Within ML-HSE06 hybrid DFT, glassy Si24.7Al5.7Sr3.9La1.4O64.2 (remark: a learned potential made the glass) is found to have an estimated E_g (with band tails) of 5.65 eV.
Within ML-r2SCAN meta-GGA, Cu4Ge5Au6 [P3] is found to have a formation energy of 0.06 eV/atom.